film of CdO(100) on RuSi(100)
functional: ML-r2SCAN+rVV10 with HSE06 band edges
VBO (film − the substrate): -1.63 eV

EuCd2As2 (#164)
functional: ML-r2SCAN+rVV10
estimated band gap: 0.00 eV

Zr2Hg (I4/mmm)
functional: ML-r2SCAN+rVV10
G-modulus: 40.3 GPa

(0001)-oriented YHf3Mg8Pt8 surface (#157)
functional: ML-r2SCAN
WF: 3.54 eV

green phase BaEr2CuO5, O self-interstitial, in the growth that favours it most
functional: ML-r2SCAN with HSE06 band edges
remark: further charges may be stable
defect formation enthalpy with the Fermi energy at midgap: 1.67 eV

Rb2KGaAs2 (Ibam)
functional: ML-r2SCAN
r2SCAN electronic dielectric constant: 6.36

HfNi4Ga (F-43m)
functional: ML-r2SCAN
Drude plasma frequency: 3.25 eV

V2O5(001) contacted by Fe3Al2Si4(001)
functional: ML-r2SCAN+rVV10 with HSE06 band edges
remark: this method failed a lab check
electron Schottky barrier: 0.27 eV

amorphous Zr47H53 at 1.896 g/cm³
functional: ML-r2SCAN
remark: a learned potential made the glass
static dielectric constant ε_0: 15.6

(110)-oriented S2AuSi surface (#59)
functional: ML-r2SCAN
WF: 5.33 eV

Zr3O2 (R-3c)
functional: ML-r2SCAN
E_form: -2.32 eV per atom

ZrSiS/1L-GeSe
functional: ML-r2SCAN+rVV10 with HSE06 band edges
remark: this method failed a lab check
electron Schottky barrier: 1.45 eV

ZnTe–ZnS heterointerface on a (001) CdSe0.5Te0.5 substrate
functional: ML-HSE06 with spin–orbit coupling
remark: this method failed a lab check
VBO (first layer − the second layer): 0.74 eV

Zr2SeS2 (#12)
functional: ML-r2SCAN
G-modulus: 46.1 GPa

CuTe (#194), neutral vacant Te site, Te-rich
functional: ML-r2SCAN
E_form: 1.22 eV

(10-12)-oriented Hf2H surface (#149)
functional: ML-PBEsol
WF: 3.74 eV

BaCeGaAu7 (P-4m2)
functional: ML-r2SCAN
estimated band gap: 0.00 eV

Hg in the Al matrix (T = 700 K)
functional: ML-r2SCAN
ΔG_seg at grain boundaries: -0.42 eV

Zn3Hg3As2S8Br2 (#186)
functional: ML-rev-vdW-DF2
estimated band gap: 1.62 eV

(001)-oriented SrLaMgSb3Pd4 surface (#115)
functional: ML-r2SCAN
WF: 2.31 eV

Li2Pt8Cu5 (#10)
functional: ML-r2SCAN
G-modulus: 72 GPa

Pd(100)/1L-HfSe2
functional: ML-r2SCAN+rVV10
ideal work of separation (unrelaxed): 1.36 J m⁻²

MnHPO3·H2O (#29)
functional: ML-HSE06
estimated band gap: 5.71 eV

(001)-oriented Ti4Cu3 surface (#139)
functional: ML-r2SCAN
specific surface energy: 2.02 J m⁻²